Within ML-r²SCAN+rVV10, the (100) surface of LiSnCuGeSe4 (space group I-4) is found to have an ionization potential of 5.05 eV.

Within ML-HSE06, a Sc-on-Al substitution (Sc_Al) in Sr2Al2O5 (space group Ima2) (remark: further charges may be stable) is found to have a transition level above valence band (+1/0) of 0.29 eV.